monolayer WSe2 on Sc(0001); ML-r2SCAN+rVV10; unrelaxed work of separation 1.8 J/m²